Estimated by a model fitted to DFT

We ran ML-estimated r2SCAN+rVV10 on an I4/mmm NbGa3(101)/P63/mcm Ta5N6(10-10) junction and found that its work of separation is 3.36 J/m². We ran ML-estimated r2SCAN+rVV10 on a P63/mmc Ti(10-10)/Pm-3m TbZn(110) junction and found that its work of separation is 3.11 J/m². We ran ML-estimated r2SCAN+rVV10 on a P4/mbm Mo3B2(110)/P6/mmm ScB2(0001) junction and found that its work of separation is 6.35 J/m². We ran ML-estimated r2SCAN+rVV10 on I4/mmm Y2BiO2(101) on Fm-3m Pt(111) and found that its work of separation is 2.19 J/m². We ran ML-estimated r2SCAN+rVV10 on Fm-3m SrO(100) on Fddd RuAl2(101) and found that its work of separation is 1.02 J/m². When Mo(110) on Mo5Si3(101) (W5Si3 structure) is calculated with ML-estimated r2SCAN+rVV10 (remark: this method has passed no lab check, and failed one on pairs that react), the work of separation is 4.67 J/m². We ran ML-estimated r2SCAN+rVV10 on an I41/amd YSi2(001)/Fm-3m Rb2Te(110) junction (remark: this method failed a lab check: work of separation) and found that its work of separation is 0.45 J/m². We ran ML-estimated r2SCAN+rVV10 on an Imm2 SrSi6N8(100)/F-43m BP(110) junction and found that its work of separation is 2.08 J/m². When a P-3m1 MgBe2N2(0001)/R-3m B(10-11) junction is calculated with ML-estimated r2SCAN+rVV10, the work of separation is 2.37 J/m². We ran ML-estimated r2SCAN+rVV10 on a Fd-3m LaMg2(100)/I-42d CuPN2(101) junction (remark: this method failed a lab check: work of separation) and found that its work of separation is 3.46 J/m². We ran ML-estimated r2SCAN+rVV10 on a Fddd TiSi2(010)/I4/mmm VNi3(112) junction and found that its work of separation is 4.18 J/m². We ran ML-estimated r2SCAN+rVV10 on a P-3m1 Co2AlSi2(01-11)/Immm V3B4(001) junction and found that its work of separation is 4.15 J/m². We ran ML-estimated r2SCAN+rVV10 on a Fd-3m ZrMo2(100)/Fm-3m CdO(100) junction (remark: this method failed a lab check: work of separation) and found that its work of separation is 3.14 J/m². We ran ML-estimated r2SCAN+rVV10 on Fm-3m YB12(110) on Cmcm NiB(010) and found that its work of separation is 3.02 J/m². We ran ML-estimated r2SCAN+rVV10 on a Cmcm ZrSi(111)/R3c LiTaO3(11-20) junction (remark: this method failed a lab check: work of separation) and found that its work of separation is 1.42 J/m². We ran ML-estimated r2SCAN+rVV10 on a P21/c NdS2(100)/F-43m ZnSe(100) junction and found that its work of separation is 0.92 J/m². When Pnma ZrPtGe(101) on Im-3m Fe(110) is calculated with ML-estimated r2SCAN+rVV10, the work of separation is 3.65 J/m². We ran ML-estimated r2SCAN+rVV10 on an I41md NbAs(001)/P63/mmc Lu(0001) junction and found that its work of separation is 4.02 J/m². When a Pm-3m SmRh(110)/P4/nmm PbClF(001) junction is calculated with ML-estimated r2SCAN+rVV10 (remark: this method failed a lab check: work of separation), the work of separation is 0.92 J/m². We ran ML-estimated r2SCAN+rVV10 on a P4/mmm MnIr(110)/Fm-3m LiBr(110) junction (remark: this method failed a lab check: work of separation) and found that its work of separation is 0.79 J/m². When Pm-3m LuMg(111) on Pnma SnSe(100) is calculated with ML-estimated r2SCAN+rVV10 (remark: this method failed a lab check: work of separation), the work of separation is 2.22 J/m². We ran ML-estimated r2SCAN+rVV10 on Pm-3m ZrIr3(110) on Pm-3m PaIr3(100) and found that its work of separation is 5.2 J/m². When a Fd-3m LaMg2(111)/R-3m Y2C(10-14) junction is calculated with ML-estimated r2SCAN+rVV10, the work of separation is 1.5 J/m². We ran ML-estimated r2SCAN+rVV10 on a Fm-3m Cu(110)/P63/mmc Ti2GaC(10-10) junction and found that its work of separation is 2.04 J/m².